Estimates, from a fitted model

For each compound: ML-estimated static dielectric constant; ML-estimated modulus of rigidity [GPa]; ML-estimated bulk modulus [gigapascals]; ML-estimated elastic modulus E [GPa]
NbAgS₃ (niobium silver sulfide) = 35.2 33.9 86 90
V₄GeO₈ = 14.5 78 192 200
TlH2N3O7F6 (space group P21/c) = 5.0 6.3 12.9 16
Li₂ZnS₂O₁₄H₁₂ (space group P2₁/c, monoclinic) = 6.0 14.9 29.7 37
ZnCS₃ = 9.7 14.9 29.1 38
BaSc₄O₇ (barium scandium oxide) = 19.6 82 150 210
LiHIO₄ = 7.0 18.4 31.0 47
Sr4Ca5Sb5As = 15.7 22.4 36.5 55
PbPAgO₄ = 23.1 21.5 51 55
Ba₂MnGe₂O₇ = 9.6 31.6 81 80
KDyPtBr4C = 8.8 8.6 20.2 23
LiBiSeWO₈ = 26.9 34.5 81 90
KMg₃Cl₇ (potassium magnesium chloride) = 6.1 11.6 22.8 30
YTiNbO₆ (yttrium titanium niobium oxide) = 25.2 70 151 180
Eu₂CuGe₂S₆O = 11.1 25.0 53 64
YbSc₂IO₄ = 15.7 46.1 92 120
Sr₀.₉Ba₂.₁Ta₂ZnO₉ = 30.2 67 137 170
Sm₂O₂(CLi₂) = 23.0 58 98 140
Cd2C = 18.6 44.3 94 110
Sr₇Cu₃O₁₀ (strontium copper oxide) = 12.5 62 112 160
Ba₂LaNbS₆ (barium lanthanum niobium sulfide) = 36.1 24.8 59 63
Ba₄LaBi₃O₁₀ (barium lanthanum bismuth oxide) = 36.8 28.9 56 75
Ba₃Nb₂CdO₉ (barium niobium cadmium oxide) = 57 66 133 170
Sr2BaO3 = 21.6 48.7 84 120
HTaO3 = 48.2 91 152 230
Sr3MnNb2O9 = 40.5 72 144 180
CoSiF₆ = 4.90 36.0 33.5 79
PbTi0.3Hf0.7O3 = 167 48.7 107 130
Mg₀.₉Fe₀.₁S (magnesium iron sulfide) = 13.7 46.3 74 110
HGa(SO₄)₂ = 6.2 27.7 36.6 67
Be₀.₉₄Zn₀.₀₆As₂ (beryllium zinc arsenide) = 12.2 46.7 70 120
SmCaPO = 19.0 52 89 130